Rough figures, taken from calculations and perturbed at random

crystal	space group	case	method	remark	result
diamond cubic Si	-	vacancy left by a missing Si atom immediately neighbouring C substituting for Si	approximate HSE06	the host may rearrange around v_Si(-2)	Fermi-level-dependent binding energy at the conduction band's bottom 0.76 eV
Hf0.5Zr0.5O2 in hafnia's polar orthorhombic form, with Hf and Zr in alternate (001) planes	-	W substituting for Hf adjacent to F at a site normally held by O	approximate HSE06	-	reaction energy gain for F_O(+1) + W_Hf(-1) → F_O–W_Hf(0) 0.4 eV
fluorite CaF2	-	Na on Ca's site next to a vacancy of Ca	approximate HSE06	the host may rearrange around Na_Ca–v_Ca(0); the host may rearrange around v_Ca(0)	binding energy (positive if they attract) (between neutral defects) 0.82 eV
sapphire (Al2O3)	-	complex of a Zr_Al substitution and a H interstitial	approximate HSE06	-	binding energy of the pair in charge state 0 2.25 eV
α-quartz SiO2	-	Sn on the Si sublattice in the first coordination shell of F occupying one O site	approximate HSE06	the host may rearrange around F_O(0)	charge-neutral pair binding energy 2.58 eV
zinc-blende GaAs	F-43m	Be_Ga-S_As pair	approximate HSE06	-	pair binding energy (Be_Ga(-1) + S_As(+1) → Be_Ga–S_As(0)) 0.25 eV
monoclinic HfO2	P21/c	Nb in place of one Hf atom next to a vacant Hf site	approximate HSE06	Nb_Hf–v_Hf can rearrange into a lower defect; v_Hf(-4) may not be converged	complex binding energy with E_F at mid-gap 1.3 eV
m-ZrO2	-	Ta on Zr's site next to a vacancy of O	approximate HSE06	-	energy gain upon Ta_Zr(+1) + v_O(0) → Ta_Zr–v_O(+1) 0.07 eV
zircon, ZrSiO4	-	V_O defect and a vacancy left by a missing Si atom side by side	approximate HSE06	v_O–v_Si can rearrange into a lower defect; v_Si can rearrange into a lower defect	complex binding energy, v_O(+1) + v_Si(-4) → v_O–v_Si(-3) 3.63 eV
h-BN	P63/mmc	Be_B substitution paired with C at a N site	approximate HSE06	-	fixed-charge binding energy (q = -1) -1.21 eV
crystalline InGaZnO4, with Ga and Zn ordered in rows	-	nearest-neighbour pair of a single Zn vacancy and substitutional Ga on the Zn site	approximate HSE06	the host may rearrange around Ga_Zn–v_Zn(+2); a lower state of Ga_Zn–v_Zn(+2) may be missing; the host may rearrange around v_Zn(+1); a lower state of v_Zn(+1) may be missing	binding energy of the +2 complex -0.09 eV
bixbyite In2O3	-	single Ge atom replacing In and substitutional Mo on the In site on neighbouring sites	approximate HSE06	-	neutral binding energy -0.37 eV
bromellite (BeO)	-	F on O's site next to Li on Be's site	approximate HSE06	-	binding energy (positive if they attract) (F_O(+1) + Li_Be(0) → F_O–Li_Be(+1)) 0.22 eV
monoclinic Ga2O3	-	Mg_Ga substitutional defect and Si at a site normally held by Ga side by side	approximate HSE06	-	fixed-charge binding energy for Mg_Ga(-1) + Si_Ga(+1) → Mg_Ga–Si_Ga(0) 0.42 eV
4H-SiC	-	extra, interstitial C atom paired with a F interstitial	approximate HSE06	-	binding energy of the complex formed via C_i(0) + F_i(-1) → C_i–F_i(-1) 0.74 eV
Si2N2O	Cmc21	F on O's site next to F on O's site	approximate HSE06	-	binding energy (positive if they attract) (F_O(-1) + F_O(-1) → F_O–F_O(-2)) -0.4 eV
α-SnO	-	one Ga atom in place of a host Sn atom next to a vacancy on the O sublattice	approximate HSE06	-	charge-neutral pair binding energy 0.33 eV
2H-MoS2	-	vacancy left by a missing Mo atom immediately neighbouring substitutional P on the S site	approximate HSE06	P_S–v_Mo(-1) can rearrange into a lower defect; P_S–v_Mo can rearrange into a lower defect	energy gain upon P_S(-1) + v_Mo(0) → P_S–v_Mo(-1) 1.42 eV
hexagonal La2O3	-	complex of a Hf atom occupying a La site and a H interstitial	approximate HSE06	-	binding energy for Hf_La(+1) + H_i(-1) → Hf_La–H_i(0) 0.48 eV
germanium	-	Sb on Ge's site next to interstitial H	approximate HSE06	-	pair binding energy for a Fermi level at the valence band's top 0.1 eV
cubic Y2O3	Ia-3	extra, interstitial H atom paired with a H atom at an interstitial site	approximate HSE06	-	binding energy associated with H_i(-1) + H_i(+1) → H_i–H_i(0) 0.25 eV
wurtzite ZnO	-	Cu on Zn's site next to Sn on Zn's site	approximate HSE06	-	binding energy with pair and constituents neutral 1.52 eV
zinc-blende AlAs	-	first-neighbour pair formed by one H atom in an interstitial position and the Al monovacancy	approximate HSE06	v_Al–H_i can rearrange into a lower defect; v_Al can rearrange into a lower defect	binding energy (attraction positive) for v_Al(-2) + H_i(+1) → v_Al–H_i(-1) 2.26 eV
rutile GeO2	-	As on the Ge sublattice and a vacancy on the Ge sublattice on neighbouring sites	approximate HSE06	As_Ge–v_Ge can rearrange into a lower defect; v_Ge(-4) may not be converged; v_Ge can rearrange into a lower defect	energy gain upon As_Ge(+1) + v_Ge(-4) → As_Ge–v_Ge(-3) 1.89 eV